Values estimated by a neural network for possibly hypothetical materials:

| Compound | Space group | Method | Shear modulus G [GPa] |
|---|---|---|---|
| Li2FeInTe4 | I-4 | ML-r²SCAN+rVV10 | 9.5 |
| C12H9Br2As3Pb | No. 9 | ML-r²SCAN+rVV10 | 5.4 |
| C8Se2O2F3 | I4mm | ML-r²SCAN+D4 | 6.5 |
| K2TeSe | Pnma | ML-r²SCAN+rVV10 | 10.3 |
| ZnMo2O7 | No. 2 | ML-DFT (r2SCAN) | 29.1 |
| Ir2In7 | No. 162 | ML-DFT (r2SCAN) | 33.1 |
| NbFe2Au7 | No. 5 | ML-DFT (r2SCAN) | 34.9 |
| ScIrAu2 | No. 225 | ML-DFT (r2SCAN) | 38.9 |
| Ba3SrSc2Nb2O12 | No. 11 | ML-DFT (r2SCAN) | 93 |
| Sr2RuSbO6 | No. 14 | ML-DFT (r2SCAN) | 69 |
| Au7MgZn13 | No. 187 | ML-DFT (r2SCAN) | 24.7 |
| Er5Mg24 | I-43m | ML-DFT (PBEsol) | 20.9 |
| Nb4Sn13C5 | No. 42 | ML-DFT (r2SCAN) | 43.6 |
| Ti4Ge3Pt2O15 | No. 4 | ML-r²SCAN+U | 59 |
| La3W2P3N12 | No. 230 | ML-DFT (r2SCAN) | 130 |
| Ta3Zr2Rh | Ibca | ML-DFT (r2SCAN) | 61 |